Approximate values from a learned model for possibly hypothetical materials.

According to ML-r2SCAN+rVV10, the Pt(001)/B-terminated MoB2(0001) interface (remark: this method failed a lab check) has a work of separation of 4.3 J/m². At the ML-r²SCAN level, tetragonal silver zinc titanium selenide (Ag2ZnTiSe4) (#82) (temperature: 300) shows a mean lattice thermal conductivity with one isotope of each element at 300 K by the Boltzmann equation in r2SCAN of 0.6 W/(m K). According to ML-HSE06+SOC, Al0.4375Ga0.5625As0.75P0.25/Al0.1875Ga0.8125As0.9375Sb0.0625 on In0.3125Ga0.6875P(001) (remark: this method failed a lab check) has a hole barrier from the first layer into the second of -0.4 eV. According to ML-r²SCAN, cubic Gd-Pd-Ba compound Gd3Pd6Ba2(310) (#229) has a surface energy of 0.9 J/m2. According to ML-r2SCAN+rVV10, triclinic C2I12NTb7 (#2) has a mean electron mass of 2.5 m_e. According to ML-r2SCAN+rVV10, orthorhombic cesium tetrachlorogallate(100) (#62) (from the bulk band edges) has an ionization energy of 7.5 eV. According to ML-r²SCAN, the (101) surface of orthorhombic barium magnesium sulfide (BaMgS2) (#62) has an ionization energy of 4.7 eV. According to ML-r2SCAN+U, Eu3Mn2AmO8 (Amm2) has a shear modulus of 66 GPa. At the ML-r2SCAN with HSE06 band edges level, a Ta vacancy (VTa) in cubic copper tantalum oxide (CuTaO3) (#225) (in the growth that favours it most) (remark: further charges may be stable) shows a formation energy with Fermi level in mid gap of 0.2 eV. According to ML-r²SCAN, hexagonal Sc-Y-Pb compound Sc5YPb3 (#193) has a predicted band gap of 0.0 eV. According to ML-r2SCAN+rVV10 with HSE06 band edges, the ZrOS(110) (P213)/Na3P(0001) (P63/mmc) interface, lattice match 2 has a valence offset (film less substrate) of -2.2 eV. At the ML-r²SCAN level, orthorhombic Y-Pt-Ga compound Y3Pt2Ga7 (#65) shows a predicted band gap of 0.0 eV. According to ML-r2SCAN+U, triclinic potassium manganese chromium oxide (KMnCr2O8) (#2) has a shear modulus of 21 GPa. According to ML-r2SCAN+U, monoclinic Bi16CrO44Sr7V8 (#6) has an energy of formation of -2.1 eV/atom. According to ML-r2SCAN+rVV10, amorphous 86Al2O3·14Ta2O5 (remark: a learned potential made the glass) has a formation energy of -3.2 eV/atom. According to ML-r²SCAN, amorphous Sn47Zr20Zn18In15 oxide (remark: a learned potential made the glass) has a static dielectric constant of 16. According to ML-r2SCAN+rVV10, tetragonal DyIO (#129) (at 300 K) has an isotopically pure lattice thermal conductivity of 6 W/(m K). According to ML-r²SCAN, trigonal potassium copper telluride (K13Cu15Te14) (#143) has a predicted band gap of 0.9 eV. At the ML-r²SCAN level, CdZnTe2(001) contacted by ScPt3 shows an interface energy of 0.8 J/m². At the ML-r2SCAN with HSE06 band edges level, H at an interstitial site (H(i)) in monoclinic strontium palladium oxide (Sr6Pd5O15) (#5) (remark: further charges may be stable) shows a transition level above valence band (+1/0) of 1.6 eV. According to ML-r2SCAN+rVV10, orthorhombic Ag3Br2F55Rh6Zn4 (#72) has a predicted band gap of 0.3 eV. At the ML-HSE level, Cs3OsH7 (Fmm2) shows a predicted band gap of 3.3 eV. At the ML-r2SCAN+rVV10 level, a film of KLaO2(10-14) (R-3m) on CuGaSe2(101) (I-42d) (remark: this method failed a lab check) shows a work of separation of 0.6 J/m². At the ML-r2SCAN with HSE06 band edges level, a Li-on-Hg substitution (LiHg) in tetragonal AgCuHgS4Si (#82) (remark: further charges may be stable) shows a transition level above valence band (0/-1) of 0.1 eV. At the ML-RPBE level, the (11-20) surface of Hf6Al4BC2 (P3m1) shows an adsorption energy of OH by RPBE of -2.1 eV. At the ML-GGA-PBEsol level, the (100) surface of tetragonal zirconium germanide (Zr3Ge2) (#127) shows a work function of 3.7 eV. According to ML-HSE, the (11-2) surface of Bi2Te2S (P21/m) (from the bulk band edges) has an ionization energy of 5.2 eV. According to an ML model of a dielectric-dependent hybrid+SOC, a CaSnO3/Ba0.5Ca0.5Hf0.75Ge0.25O3 heterostructure, strained to PbHf0.5Ti0.5O3 (001) (remark: this method failed a lab check) has an electron barrier from the first layer into the second of 1.8 eV. According to ML-r²SCAN, rhombohedral praseodymium neodymium tungsten nitride (PrNdW2N6) (#146) has a hole mass of 1.3 m_e. According to ML-r2SCAN with HSE06 band edges, Se on F's site in LaF3 (P63/mmc) (in the growth that favours it most) (remark: further charges may be stable) has a formation energy with Fermi level in mid gap of 2.6 eV. According to ML-r²SCAN, O-terminated diamond(111) contacted by PtGe2 has an interface energy of -2.7 J/m². According to ML-r2SCAN+rVV10, a-Ge11P48Se41 (remark: a learned potential made the glass) has a Young's modulus of 20 GPa.